Surrogate-model predictions for real and hypothetical materials (not simulated directly).

[ML-r²SCAN with HSE06's shift] amorphous Se69Al25Zr6 oxynitride with 29% N (remark: a learned potential made the glass; this method failed a lab check): predicted Tauc gap = 3.6 eV
[ML-HSE] GeNb2O7 (C2/c): high-frequency dielectric constant = 4.7
[ML-r²SCAN] amorphous aluminum tungsten oxide (W/(Al+W) = 0.47) (remark: a learned potential made the glass): static dielectric constant ε_0 = 8
[ML-r²SCAN, quasi-harmonic to first order] intermetallic Ti3Co2Os4 (C2/m): r²SCAN orientation-averaged coefficient of linear thermal expansion at room temperature = 7 ×10⁻⁶ K⁻¹
[ML-r²SCAN] BaGa2O4 (barium gallate) (Cmc2_1): high-frequency dielectric constant = 3.3
[ML-r²SCAN] Ti8Zn2CoRh (C2/m): formation energy per atom = -0.3 eV per atom
[ML-r²SCAN] PbAl4O7 (lead aluminum oxide) (C2/c): direction-averaged phonon thermal conductivity of the isotopically pure crystal at room temperature from the Boltzmann transport equation with r2SCAN = 5 W m⁻¹ K⁻¹
[ML-r²SCAN] amorphous GaMgON (41.62 at.% Ga, 0.85 at.% Mg, 46.02 at.% O and 11.51 at.% N) (remark: a learned potential made the glass): formation energy per atom = -1.9 eV per atom